These notes report only estimates from a machine-learned model of what the named methods would give, not calculations or measurements. Some random noise has been added.

With exchange and correlation described by ML-predicted HSE06, the neutral-pair binding energy (positive when the pair is more stable than its separate neutral parts) for Se occupying one S site and interstitial Fe on neighbouring sites in zinc-blende ZnS is 0.76 eV.
For the first-neighbour pair formed by Zn on the Ce sublattice and the O monovacancy in fluorite CeO2, we find the ML-predicted HSE06 pair binding strength (energy by which the neutral pair lies below its separate neutral constituents) to be about 3.04 eV.
ML-predicted HSE06 trapping energy (energy released when the neutral cluster binds one more neutral interstitial) for the complex formed when a single Fe interstitial joins a monovacancy with four B substituted in its first shell in silicon: 2.1 eV.
Checked the ML-predicted HSE06 pair stabilization energy (energy saved by combining two neutral defects into a neutral complex) for the Fe_Si substitutional defect and one F atom in place of a host Ge atom side by side in SiGe, ordered as zinc blende (the real alloy is random) and got 2.5 eV.
ML-predicted r2SCAN+rVV10 relaxed separation work (lower of the values for leaving the impurity on the film or on the substrate) for an overlayer of Ag(111) on Mo-ended CuAl2-type Mo2B(001) with H at a dose of 5.4e14 cm^-2 at the buried interface (remark: this method has passed no lab check, and failed one on pairs that react): 2.4 J/m².
Density functional theory with ML-predicted HSE06 puts the neutral complex binding energy for Bi substituting for Mo with one Ru atom adsorbed on the sheet as its nearest neighbour in monolayer MoSe2 at 1.7 eV.
Estimated neutral-pair binding energy (positive when the pair is more stable than its separate neutral parts) for the nearest-neighbour pair of one Ge atom in place of a host Al atom and substitutional Zn on the La site in rhombohedral LaAlO3 (ML-predicted HSE06): about 3.8 eV.
When an extra Ta atom between lattice sites at the interface of ZrMo2 on Si(111) (remark: an idealized interface) is treated with ML-predicted r2SCAN, the segregation energy (minimum dopant energy over interface sites minus its energy within the semiconductor) is about -2.3 eV.
If ML-predicted r2SCAN is used for Sc2Pt (relaxed from COD 2106085) on Si(001) with substitutional Se at the interface (remark: an idealized interface), the resulting interfacial dopant segregation energy is -3.5 eV.
Within ML-predicted HSE06, the pair binding strength (energy by which the neutral pair lies below its separate neutral constituents) for the nearest-neighbour pair of one S atom in place of a host O atom and a single Na atom replacing Hf in HfO2 (P21/c) comes to 2.17 eV.
For the defect in Ge made by adding an interstitial Cl atom to a vacancy with two B on neighbouring lattice sites (remark: all defects neutral), the interstitial-to-cluster binding energy expected from ML-predicted HSE06 is 3.82 eV.
